Neural-network predictions for materials that may not exist (not simulated directly):

With ML-r2SCAN+rVV10, we obtain for gallium-germanium-selenium glass (23 at.% Ga, 17 at.% Ge and 60 at.% Se) (remark: a learned potential made the glass) a Young's modulus of 29.0 GPa.
Calculations on Hf23.7Ge9.7O66.7 glass with ML-r2SCAN+rVV10 (remark: a learned potential made the glass) yield a Young's modulus of 123 GPa.